Task: estimate the ML-r²SCAN result for the Al host with Zr solute at T = 750 K.
Answer: free energy of grain boundary segregation -0.43 eV

Q: What does ML-HSE give for BaK$_{6}$Cl$_{8}$ [Fm$\bar{3}$m]?
A: The estimated band gap is 6.62 eV.

Q: What does ML-r2SCAN+rVV10 give for the Hf$_{3}$Li$_{6}$P$_{2}$O$_{14}$(01$\bar{1}$5) surface [R$\bar{3}$m]?
A: The IP is 5.83 eV.

Q: What does ML-r²SCAN give for BaZn$_{2}$N$_{2}$O$_{8}$ [P2$_{1}$/c]?
A: The hole effective mass m$_{p}$* is 14.0 m₀.